| compound | theory | remark | result |
|---|---|---|---|
| amorphous Ti0.7Ho0.3O1.85 on GaN | ML-r²SCAN with hybrid band edges | a learned potential made the glass; this method failed a lab check; 4f levels left out | conduction band offset (CBO, Ti₀.₇Ho₀.₃O₁.₈₅ minus GaN) 0.8 eV |
| a-La₀.₇P₀.₃O₁.₈ on GaN | ML-r²SCAN with hybrid band edges | a learned potential made the glass; this method failed a lab check | conduction band offset (CBO, La₀.₇P₀.₃O₁.₈ minus GaN) 2.7 eV |
| a-Tb₀.₉Ga₀.₁O₁.₅ on GaN | ML-r²SCAN with hybrid band edges | a learned potential made the glass; this method failed a lab check; 4f levels left out | conduction band offset (CBO, Tb₀.₉Ga₀.₁O₁.₅ minus GaN) 1.2 eV |
| a-Ho₂O₃ on monolayer MoTe₂ | ML-r²SCAN with hybrid band edges | a learned potential made the glass; this method failed a lab check; 4f levels left out | conduction band offset (CBO, Ho₂O₃ minus MoTe₂) 2.7 eV |
| a-Al₀.₈Ge₀.₂O₁.₆ on Si | ML-r²SCAN with hybrid band edges | a learned potential made the glass; this method failed a lab check | conduction band offset (CBO, Al₀.₈Ge₀.₂O₁.₆ minus Si) 1.1 eV |
| a-Y₀.₆Al₀.₄O₁.₅ on GaN | ML-r²SCAN with hybrid band edges | a learned potential made the glass; this method failed a lab check | conduction band offset (CBO, Y₀.₆Al₀.₄O₁.₅ minus GaN) 1.8 eV |
| a-Ti₀.₉Hf₀.₁O₂ on InGaP₂ | ML-r²SCAN with hybrid band edges | a learned potential made the glass; this method failed a lab check | conduction band offset (CBO, Ti₀.₉Hf₀.₁O₂ minus InGaP₂) 0.7 eV |
| a-Ga₀.₈Hf₀.₂O₁.₆ on GaAs | ML-r²SCAN with hybrid band edges | a learned potential made the glass; this method failed a lab check | conduction band offset (CBO, Ga₀.₈Hf₀.₂O₁.₆ minus GaAs) 0.4 eV |
| a-Tm₀.₈Ba₀.₂O₁.₄ on 4H-SiC | ML-r²SCAN with hybrid band edges | a learned potential made the glass; this method failed a lab check; 4f levels left out | conduction band offset (CBO, Tm₀.₈Ba₀.₂O₁.₄ minus 4H-SiC) -0.1 eV |
| amorphous Pr0.6B0.4O1.5 on monolayer WS2 | ML-r²SCAN with hybrid band edges | a learned potential made the glass; this method failed a lab check; 4f levels left out | conduction band offset (CBO, Pr₀.₆B₀.₄O₁.₅ minus WS₂) 3.3 eV |
| a-Nb₀.₆Ga₀.₄O₂.₁ on monolayer MoS₂ | ML-r²SCAN with hybrid band edges | a learned potential made the glass; this method failed a lab check | conduction band offset (CBO, Nb₀.₆Ga₀.₄O₂.₁ minus MoS₂) 0.9 eV |
| a-RhO₀.₉₁N₀.₃₉ on 4H-SiC | ML-r²SCAN with hybrid band edges | a learned potential made the glass; this method failed a lab check | conduction band offset (CBO, Rh₁O₀.₉₁N₀.₃₉ minus 4H-SiC) -0.3 eV |
| a-Ti₀.₇Sn₀.₃O₂ on GaN | ML-r²SCAN with hybrid band edges | a learned potential made the glass; this method failed a lab check | conduction band offset (CBO, Ti₀.₇Sn₀.₃O₂ minus GaN) 0.5 eV |
| a-Pt₀.₇Sc₀.₃O₁.₁₃N₀.₄₈ on monolayer WSe₂ | ML-r²SCAN with hybrid band edges | a learned potential made the glass; this method failed a lab check | conduction band offset (CBO, Pt₀.₇Sc₀.₃O₁.₁₃N₀.₄₈ minus WSe₂) 0.4 eV |
| a-Zr₀.₇P₀.₃O₁.₃₁N₀.₅₆ on InGaSb₂ | ML-r²SCAN with hybrid band edges | a learned potential made the glass; this method failed a lab check | conduction band offset (CBO, Zr₀.₇P₀.₃O₁.₃₁N₀.₅₆ minus InGaSb₂) 2.3 eV |
| a-Al₀.₆Hf₀.₄O₁.₂₄N₀.₃₁ on 4H-SiC | ML-r²SCAN with hybrid band edges | a learned potential made the glass; this method failed a lab check | conduction band offset (CBO, Al₀.₆Hf₀.₄O₁.₂₄N₀.₃₁ minus 4H-SiC) 0.7 eV |
| a-Dy₀.₈Sc₀.₂O₁.₀₉N₀.₂₇ on GaN | ML-r²SCAN with hybrid band edges | a learned potential made the glass; this method failed a lab check; 4f levels left out | conduction band offset (CBO, Dy₀.₈Sc₀.₂O₁.₀₉N₀.₂₇ minus GaN) 1.1 eV |
| a-Si₀.₇Zr₀.₃O₂ on 4H-SiC | ML-r²SCAN with hybrid band edges | a learned potential made the glass; this method failed a lab check | conduction band offset (CBO, Si₀.₇Zr₀.₃O₂ minus 4H-SiC) 2.0 eV |
| a-Sr₀.₇Hf₀.₃O₁.₃ on Si | ML-r²SCAN with hybrid band edges | a learned potential made the glass; this method failed a lab check | conduction band offset (CBO, Sr₀.₇Hf₀.₃O₁.₃ minus Si) 1.2 eV |
| a-Lu₀.₇Ta₀.₃O₁.₈ on GaN | ML-r²SCAN with hybrid band edges | a learned potential made the glass; this method failed a lab check | conduction band offset (CBO, Lu₀.₇Ta₀.₃O₁.₈ minus GaN) 1.7 eV |
| amorphous Ti0.8Hf0.2O2 on GaN | ML-r²SCAN with hybrid band edges | a learned potential made the glass; this method failed a lab check | conduction band offset (CBO, Ti₀.₈Hf₀.₂O₂ minus GaN) 0.7 eV |
| a-La₀.₆Al₀.₄O₁.₅ on monolayer WSe₂ | ML-r²SCAN with hybrid band edges | a learned potential made the glass; this method failed a lab check | conduction band offset (CBO, La₀.₆Al₀.₄O₁.₅ minus WSe₂) 2.8 eV |
| amorphous N0.7Y0.3O2.2 on Si | ML-r²SCAN with hybrid band edges | a learned potential made the glass; this method failed a lab check | conduction band offset (CBO, N₀.₇Y₀.₃O₂.₂ minus Si) 1.7 eV |
| a-HfGeO₄ on InGaP₂ | ML-r²SCAN with hybrid band edges | a learned potential made the glass; this method failed a lab check | conduction band offset (CBO, HfGeO₄ minus InGaP₂) 1.6 eV |